Machine-learning estimates, not calculations

compound, case, method, remark, (-1/-2) defect level above the top of the valence band [eV]
4H-carborundum, N_Si–Na_C, surrogate DFT-HSE06, shallow levels aren't counted, 2.86